Task: estimate the ML-HSE result for CsLiBr2 in Cmcm.
Answer: electronic permittivity 2.74

Task: estimate the ML-r²SCAN result for InGa3Nb12O36 in Cm.
Answer: electronic permittivity 5.05

Q: What does ML-HSE give for InO$_{4}$YZn in Pca2$_{1}$, no. 29?
A: The electronic permittivity is 3.84.

Q: What does ML-r²SCAN give for Ca7ZrCdO10 in Fm-3m?
A: The electronic permittivity by r2SCAN is 3.63.